Estimates for ideal, clean interfaces

ML-predicted r2SCAN+rVV10 gives the cubic ZrN (100)/orthorhombic CaCl$_2$ (010) interface (remark: this method failed a lab check: work of separation) a work of separation of 0.49 J/m². ML-predicted r2SCAN+rVV10 predicts that the rhombohedral KPrO$_2$ (10$\bar{1}$4)/tetragonal Cu$_2$WS$_4$ (001) interface has a work of separation of 0.54 J/m². ML-predicted r2SCAN+rVV10 predicts that Fm-3m Pt(110) on R-3m B13C2(0001) has a work of separation of 4.54 J/m². ML-predicted r2SCAN+rVV10 predicts that the orthorhombic InS (101)/hexagonal K$_3$Sb (0001) interface has a work of separation of 0.9 J/m². ML-predicted r2SCAN+rVV10 gives the interface between Ir (001) and V$_2$C (110) (ζ-Fe2N type) (remark: this method has passed no lab check, and failed one on pairs that react) a work of separation of 5.81 J/m². ML-predicted r2SCAN+rVV10 predicts that Fm-3m Co(111) on Pbcn MgNb2O6(100) (remark: this method failed a lab check: work of separation) has a work of separation of 0.7 J/m². ML-predicted r2SCAN+rVV10 predicts that the interface between Al (001) and PdSi (111) (MnP type) (remark: this method has passed no lab check, and failed one on pairs that react) has a work of separation of 2.37 J/m². ML-predicted r2SCAN+rVV10 gives the hexagonal MnSb (10$\bar{1}$0)/brownmillerite Ca$_2$Al$_2$O$_5$ (010) interface (remark: this method failed a lab check: work of separation) a work of separation of 0.8 J/m². ML-predicted r2SCAN+rVV10 gives the NaCl-type HgPo (110)/half-Heusler YNiSb (110) interface (remark: this method failed a lab check: work of separation) a work of separation of 2.03 J/m². ML-predicted r2SCAN+rVV10 predicts that the interface between Hf (0001) and TiO2-terminated SrTiO$_3$ (001) (cubic perovskite type) (remark: this method failed a lab check: a work of adhesion's change between two substrates) has a work of separation of 2.84 J/m². ML-predicted r2SCAN+rVV10 gives the rhombohedral RbLuS$_2$ (0001)/GaSe (0001) (P6$_3$/mmc) interface a work of separation of 0.22 J/m². ML-predicted r2SCAN+rVV10 predicts that the rhombohedral LiPb (11$\bar{2}$0)/orthorhombic TiSi (001) interface has a work of separation of 1.34 J/m². ML-predicted r2SCAN+rVV10 gives the tetragonal Nb$_5$Se$_4$ (110)/tetragonal Zr$_3$GeO$_8$ (001) interface (remark: this method failed a lab check: work of separation) a work of separation of 1.14 J/m². ML-predicted r2SCAN+rVV10 predicts that the interface between Cu$_3$Au (111) and N-terminated Ta$_2$N ($\bar{1}$2$\bar{1}$1) (ε-Fe2N type) (remark: this method has passed no lab check, and failed one on pairs that react) has a work of separation of 2.72 J/m². ML-predicted r2SCAN+rVV10 gives the orthorhombic perovskite NaMgF$_3$ (010)/cubic BaO (100) interface a work of separation of 1.8 J/m². ML-predicted r2SCAN+rVV10 predicts that P63/mmc Hf(10-10) on I41md NbAs(001) has a work of separation of 4.4 J/m². ML-predicted r2SCAN+rVV10 gives the trigonal Ta$_2$C (01$\bar{1}$1)/CsCl-type ErMg (110) interface a work of separation of 2.83 J/m². ML-predicted r2SCAN+rVV10 predicts that the trigonal Sb$_2$Te (0001)/orthorhombic Ag$_5$SbS$_4$ (010) interface (remark: this method failed a lab check: work of separation) has a work of separation of 0.33 J/m². ML-predicted r2SCAN+rVV10 predicts that Fm-3m Co2MnSi(211) on Pmmn CuTe(001) has a work of separation of 1.46 J/m². ML-predicted r2SCAN+rVV10 gives the ε-Ni$_3$N (10$\bar{1}$1)/rhombohedral Bi (01$\bar{1}$2) interface a work of separation of 2.52 J/m². ML-predicted r2SCAN+rVV10 gives the interface between CoAl (110) and N-terminated TaN (10$\bar{1}$2) (tungsten carbide structure) (remark: this method has passed no lab check, and failed one on pairs that react) a work of separation of 2.43 J/m². ML-predicted r2SCAN+rVV10 gives the marcasite-type NiSb$_2$ (010)/cubic C (111) interface (remark: this method failed a lab check: work of separation) a work of separation of 2.46 J/m². ML-predicted r2SCAN+rVV10 predicts that the tetragonal MoSi$_2$ (101)/TiSi$_2$ (001) (Fddd) interface has a work of separation of 3.18 J/m². ML-predicted r2SCAN+rVV10 gives P4/mbm V3B2(201) on Cmc21 BaZnF4(010) (remark: this method failed a lab check: work of separation) a work of separation of 0.91 J/m². ML-predicted r2SCAN+rVV10 predicts that F-43m TiCoSb(100) on Fd-3m ZnGa2O4(100) has a work of separation of 2.75 J/m². ML-predicted r2SCAN+rVV10 gives the monoclinic Ni$_3$Sn$_4$ (001)/monoclinic Ga$_2$Se$_3$ (010) interface (remark: this method failed a lab check: work of separation) a work of separation of 1 J/m². ML-predicted r2SCAN+rVV10 predicts that P-31m Ta2N(10-10) on Pm-3m PrCd(110) has a work of separation of 2.81 J/m². ML-predicted r2SCAN+rVV10 predicts that the γ-Ni (110)/orthorhombic YCuS$_2$ (100) interface (remark: this method failed a lab check: work of separation) has a work of separation of 1.73 J/m². ML-predicted r2SCAN+rVV10 gives the tetragonal TaO$_2$ (110)/rutile-type RuO$_2$ (110) interface a work of separation of 2.26 J/m². ML-predicted r2SCAN+rVV10 predicts that the body-centered tetragonal Pa (110)/hexagonal TaSi$_2$ (0001) interface has a work of separation of 3.86 J/m². ML-predicted r2SCAN+rVV10 gives the B2 NdZn (111)/tetragonal BiOF (001) interface (remark: this method failed a lab check: work of separation) a work of separation of 1.77 J/m². ML-predicted r2SCAN+rVV10 predicts that the trigonal TiSe$_2$ (0001)/trigonal Hf$_2$N$_2$S (0001) interface (remark: this method failed a lab check: work of separation) has a work of separation of 0.74 J/m².